Machine-learning estimates, not calculations

- Ag2F(10-10) (P-3m1) on BaGeO3(001) (P212121): estimated r2SCAN+rVV10 (remark: this method failed a lab check: work of separation) work of separation (WoS) 1.04 J/m²
- TiSi(001) (Pnma) on Ba2TiO4(001) (P21/c): estimated r2SCAN+rVV10 (remark: this method failed a lab check: work of separation) work of separation (WoS) 1.09 J/m²